Surrogate-model predictions

We ran estimated r²SCAN+rVV10 on cubic LaZn(100) grown on fcc Ag(111) and found that its work of separation is 2.12 J m⁻².